# Neural-network predictions for possibly hypothetical materials (not simulated directly)

| Crystal | Symmetry | System | Functional | Remark | Result |
|---|---|---|---|---|---|
| C15H17N3O3 | P-1 | (010) surface | ML-DFT (r2SCAN) | - | ionization potential (IP) 5.1 eV |
| a-(CaO)0.684(Al2O3)0.316 | - | - | ML-DFT (r2SCAN) | a learned potential made the glass | static dielectric constant ε0 11 |
| In0.375Al0.375Ga0.25N/In0.125Ga0.875N on GaN(0001) | - | - | ML-HSE06+SOC | this method failed a lab check | VBO (In0.375Al0.375Ga0.25N relative to In0.125Ga0.875N) 0.0 eV |
| intermetallic SrNiBi2 | No. 12 | - | ML-DFT (r2SCAN) | - | compression modulus 46 GPa |
| intermetallic Th3Ru2Zn4 | No. 174 | - | ML-DFT (r2SCAN) | - | shear modulus 33 GPa |
| Cs5S8 | F-43m | - | ML-DFT (r2SCAN) | - | plasma frequency ωp 0.6 eV |
| amorphous Co53B34Si13 | - | - | ML-DFT (r2SCAN) | a learned potential made the glass; the modulus is about 15% above a fully relaxed glass's | elastic modulus 216 GPa |
| a-HfSiO4–crystalline TaZrC2 interface | - | - | ML-DFT (r2SCAN) | a learned potential made the glass; this method failed a lab check | effective work function 4.2 eV |
| intermetallic ZrFe3 | No. 221 | (110) facet | ML-DFT (r2SCAN) | - | surface energy γ 1.8 J/m² |
| InSiTe3 | No. 12 | Br(Te) center | ML-hybrid DFT (HSE06) | further charges may be stable | transition level ε(0/+1) measured from the VBM 1.1 eV |
| FrBiTe2 | R-3m | neutral Te vacancy, Te-rich | ML-r²SCAN+rVV10 | - | energy of formation 2.3 eV |
| Ga2SiO3 | No. 6 | - | ML-r²SCAN+rVV10 | - | predicted bandgap 0.0 eV |
| MgAl3Zn2Ag3O9 | C2/c | - | ML-DFT (r2SCAN) | - | static k value 9 |
| AcPr7Bi16Cl8O32 | P21/m | - | ML-DD-RSH-CAM with spin-orbit coupling | 4f levels left out | predicted bandgap 3.3 eV |
| Hg2GeO4 | No. 62 | (001) facet, from the bulk band edges | ML-DFT (r2SCAN) | - | ionization potential (IP) 6.9 eV |
| SbTc2 | Fd-3m | (331) surface | ML-DFT (r2SCAN) | - | vacuum work function 4.5 eV |
| In0.125Al0.8125Ga0.0625As/GaAs on GaAs(110) | - | - | ML-HSE06+SOC | this method failed a lab check | CBO (GaAs relative to In0.125Al0.8125Ga0.0625As) -0.1 eV |
| hafnium oxide (111) [Fm-3m] with a lithium bromide (100) [Fm-3m] overlayer | - | - | ML-r²SCAN+rVV10 | this method failed a lab check | work of separation 0.5 J/m² |
| Gd2Y2TeSeO4 | No. 2 | - | ML-DFT (r2SCAN) | - | shear modulus 39 GPa |
| amorphous Al60Mg34Si6 oxide | - | - | ML-r²SCAN+rVV10 | a learned potential made the glass | energy of formation -3.1 eV/atom |
| ML zirconium triselenide contacted by niobium nitride (100) | - | - | ML-r²SCAN+rVV10 with HSE06 band edges | this method failed a lab check | n-type Schottky barrier 0.3 eV |
| SnSe5 (tin selenide) | No. 12 | - | ML-r²SCAN+rVV10 | - | CBM effective mass 0.24 m0 |
| aluminum diboride (10-11) [P6/mmm]/titanium dioxide (110) [P4_2/mnm] | - | - | ML-r²SCAN+rVV10 with HSE06 band edges | this method failed a lab check | n-type Schottky barrier 0.4 eV |
| two-layer Cd(OH)2 | - | - | ML-r²SCAN+rVV10 | this method failed a lab check | work of separation 0.55 J/m² |